formula, functional, remark, barrier height Φ_Bn [eV]
I4/mmm ZrH2(101)/F-43m CdTe(110) stack, ML-r2SCAN+rVV10 with HSE06 band edges, this method failed a lab check, 0.02
Fm-3m TiC(100)/Fd-3m ZnAl2O4(100) stack, ML-r2SCAN+rVV10 with HSE06 band edges, this method failed a lab check, 2.57